Estimated by a model fitted to DFT

{"compound": "polar orthorhombic hafnia", "space_group": "Pca2_1", "system": "migration of the N_O–V_O pair, +1 charge state", "method": "ML-r2SCAN", "migration barrier [eV]": 1.41}
{"compound": "SiC", "space_group": "P63mc", "system": "Cd migration by the vacancy mechanism, 4H, on Si's site, paired with a vacancy of Si, charge 0", "method": "estimated HSE06", "migration barrier [eV]": 5.12}
{"compound": "monoclinic zirconium dioxide", "space_group": "P2_1/c", "system": "diffusion of interstitial antimony, +1 charge state", "method": "ML-estimated r2SCAN", "migration barrier [eV]": 2.24}